All values below are estimates from a machine-learned model of what the named method would give, not calculations or measurements. Some random noise has been added.

We consider an interstitial Cl atom next to Mo occupying one Sn site in rutile SnO2, for which the ML-HSE06 pair binding strength (energy by which the neutral pair lies below its separate neutral constituents) is 1.2 eV.
For vanadium at a site normally held by Si and an extra Ti atom between lattice sites in adjacent positions in the Si (Fd-3m) lattice, the neutral-state binding energy at the ML-HSE06 level of theory is about 2.3 eV.
Result for a complex of a single Si atom replacing Zn and the O vacancy at nearest-neighbour separation in ZnO (P63mc), ML-HSE06 level, defect binding energy (pair and separate parts all uncharged, positive means bound): -0.3 eV.
Density functional theory with ML-HSE06 puts the incremental interstitial binding energy for a vacancy with one Sn on neighbouring lattice sites in Ge with a single Nb interstitial attached (remark: all defects neutral) at 2.70 eV.
For the nearest-neighbour configuration of the Na-on-Zr substitution and H on the O sublattice in ZrO2 (P21/c), the ML-HSE06 neutral complex binding energy is 2.4 eV.
The ML-r2SCAN value of the work of separation after relaxation for an overlayer of Cu(001) on pseudobrookite-type Ta3N5(110) with 8.9e14 B atoms per square centimetre at the buried interface (remark: not checked against measurements) is about 1.0 J/m2.
Within the ML-r2SCAN approximation, the relaxed film-substrate work of separation for Mo2C(111) (ζ-Fe2N structure) coated with NiAl(110), with 5.1e14 Al atoms per square centimetre at the boundary (remark: not checked against measurements) takes the value 2.51 J/m2.
ML-r2SCAN+rVV10 | a layer of K(110) on a substrate of B-ended CuAl2-type Ta2B(001) with Cr at 4.5 atoms per nm² sandwiched between them (remark: this method has passed no lab check, and failed one on pairs that react) | relaxed work of separation (impurity left on the energetically preferred surface) | 1.1 J/m²
Density functional theory with ML-r2SCAN puts the dopant segregation energy (positive if the dopant prefers the semiconductor interior to every interface site) for substitutional Zn at the Si(111) face beneath a layer of ScIr (remark: an idealized interface) at about -1.4 eV.
System: a film of Rh(001) on corundum-type Ga2O3(11-20) with B at 6.5 atoms per nm² at the interface (remark: this method failed a lab check: a work of adhesion's change between two substrates); functional: ML-r2SCAN+rVV10; interfacial work of separation: about 1.8 J/m².
For a system consisting of an interstitial Mo atom at the amorphous Sn0.6Zn0.4O1.6/Si(001) interface (remark: an idealized interface; a learned potential made the glass), the ML-r2SCAN interfacial dopant segregation energy is -0.19 eV.
The entry for an interstitial Pt atom placed at the amorphous Ti0.6Zn0.4O1.6-on-SiGe(001) interface (remark: an idealized interface; a learned potential made the glass) records the ML-r2SCAN dopant segregation energy (positive if the dopant prefers the semiconductor interior to every interface site) as -0.8 eV.
The ML-HSE06 pair stabilization energy (energy saved by combining two neutral defects into a neutral complex) for Cu at a site normally held by Ge adjacent to a single Hf interstitial in Ge is 2.2 eV.
